ML estimates for real and hypothetical materials (not calculations)

Task: estimate the ML-r2SCAN+rVV10 result for the (010) surface of SnIBr (Pnma).
Answer: ionization energy 6.25 eV

Task: estimate the ML-r²SCAN result for ordered TbGe1.5Si2.5 (Ibam, orthorhombic).
Answer: ρ(300 K) 28.5 μΩ-cm